Task: estimate the ML-HSE result for Ba6Y3Co5O17 (P63/mmc).
Answer: predicted band gap 2.22 eV

Task: estimate the ML-DD-r²SCANH with spin-orbit coupling result for CoInSeTe (Pmmm).
Answer: predicted band gap 0.39 eV

Task: estimate the ML-HSE result for orthorhombic ErCo(CN)6·4H2O (Cmcm) (remark: 4f levels left out).
Answer: predicted band gap 6.17 eV

Task: estimate the ML-HSE result for orthorhombic LiLa2Ge4Si2 (Cmmm).
Answer: predicted band gap 0.00 eV

Task: estimate the ML-GW (G0W0@r²SCAN) result for cubic K2PbF6 (Fm-3m).
Answer: predicted band gap 8.24 eV

Q: What does ML-HSE give for orthorhombic ZrPbSe4 (Pmn21)?
A: The predicted band gap is 0.39 eV.

Task: estimate the ML-HSE result for monoclinic BaMgFe4O8 (P21).
Answer: predicted band gap 4.39 eV

Task: estimate the ML-HSE result for orthorhombic RuRh3In4 (Cmmm).
Answer: predicted band gap 0.00 eV

Task: estimate the ML-HSE result for LiAl3As2Se2 (P-4m2).
Answer: predicted band gap 2.54 eV

Q: What does ML-HSE give for triclinic SiSn2Ge3O12 (P-1)?
A: The predicted band gap is 3.68 eV.

Task: estimate the ML-HSE result for TiMn2CrS6 (P1).
Answer: predicted band gap 0.25 eV

Q: What does ML-HSE06+D3 give for monoclinic Be3C8SeO16F12 (Pm)?
A: The predicted band gap is 6.00 eV.

Task: estimate the ML-GW (G0W0@r²SCAN) result for Y2GeTe4Se3 (C2/m).
Answer: predicted band gap 0.99 eV

Task: estimate the ML-HSE result for monoclinic Ge2Ag5O5 (C2/m).
Answer: predicted band gap 0.00 eV

Task: estimate the ML-HSE result for tetragonal MgIn2Se4 (I-4).
Answer: predicted band gap 2.30 eV

Q: What does ML-HSE give for monoclinic C2H4N8O2Rb2 (P21/c)?
A: The predicted band gap is 5.45 eV.

Task: estimate the ML-HSE06 with spin-orbit coupling result for cubic MgZrRhTl (F-43m).
Answer: predicted band gap 0.74 eV

Q: What does ML-DD-r²SCANH with spin-orbit coupling give for hexagonal NaInSe (P63/mmc)?
A: The predicted band gap is 0.81 eV.

Task: estimate the ML-HSE result for monoclinic GeBa2I6 (Pc).
Answer: predicted band gap 3.50 eV

Q: What does ML-HSE give for Cu2MgO4 (Fd-3m)?
A: The predicted band gap is 2.00 eV.

Q: What does ML-HSE give for rhombohedral La2W2O7 (R3m)?
A: The predicted band gap is 1.09 eV.

Task: estimate the ML model of an optimally tuned hybrid with spin-orbit coupling result for BaSrPBr (P21/c).
Answer: predicted band gap 2.52 eV

Task: estimate the ML-HSE result for Li3Nb4O12 (P1).
Answer: predicted band gap 2.20 eV

Q: What does ML-GW (G0W0@r²SCAN) give for orthorhombic YZn2O2(AsO4) (Cmcm)?
A: The predicted band gap is 5.09 eV.

Q: What does ML-HSE give for tetragonal UCoAs2 (P4/nmm)?
A: The predicted band gap is 0.00 eV.

Q: What does ML-HSE give for monoclinic Hg2ZnO3 (P21/c)?
A: The predicted band gap is 2.12 eV.

Task: estimate the ML-HSE result for rhombohedral Ho2NiMnO6 (R3) (remark: 4f levels left out).
Answer: predicted band gap 3.23 eV

Task: estimate the ML-HSE result for trigonal Ba3PuTe4PbSe (P3m1).
Answer: predicted band gap 0.84 eV

Task: estimate the ML-HSE result for tetragonal Cs2SrIn2Ga2F12 (I4/mmm).
Answer: predicted band gap 4.68 eV

Q: What does ML-PBE0 give for monoclinic CsTlEr4Ta2W4O24 (P2) (remark: 4f levels left out)?
A: The predicted band gap is 4.94 eV.

Q: What does ML-HSE give for monoclinic BaB4O6Cl2 (P21/c)?
A: The predicted band gap is 7.04 eV.

Task: estimate the ML-DD-RSH-CAM with spin-orbit coupling result for Cs2Th2Se5 (Cmc21).
Answer: predicted band gap 2.87 eV